Neural-network predictions for real and hypothetical materials (not first-principles results):

We ran ML-r²SCAN on the barium gold germanide Ba4Au3Ge in Pmm2 and found that its DOS at the Fermi level is 0.639 per eV per atom.
When Li2In2TeSe3 in C2 is calculated with ML-r2SCAN+rVV10, the width of the widest forbidden frequency range between phonon bands is 80 cm-1.
When the Y-Ni-Pt-In compound Y3NiPt2In3 in P-62m is calculated with ML-r²SCAN, the binding energy per atom relative to free atoms (SOC included) is 4.71 eV atom⁻¹.
We ran ML-r²SCAN on the lanthanum palladium zinc boride La2Pd6ZnB in R-3m and found that its minimum unscreened plasma energy over polarizations is 2.75 eV.
When the Na-Zn-Pt-Al compound NaZn3Pt2Al2 in P-6m2 is calculated with ML-PBEsol, the mean atomic volume is 16.4 Å³ per atom.
We ran ML-r2SCAN + spin-orbit coupling on Li3Rb2K3Se5O14 in C2/m and found that its spin-splitting energy ΔE (CB) is 0.0 meV.
We ran ML-r²SCAN on the La-Pd-Ce compound LaPd5Ce2 in Immm and found that its rms electron group velocity at E_F is 2.83 ×10⁵ m/s.
We ran ML-r²SCAN on Sr8ZnAg3Ge12Pt11 in P-4m2 and found that its estimated E_g (with SOC) is 0.00 eV.